# A fitted model's guesses for real and hypothetical materials (not calculations)

YIrAl in Pnma, (101) surface by ML-r²SCAN -> WF 3.12 eV
C<sub>2</sub>H<sub>8</sub>N<sub>2</sub>O<sub>3</sub> in #33, neutral V<sub>O</sub>, O-rich by ML-r²SCAN -> formation energy E<sub>f</sub> 2.44 eV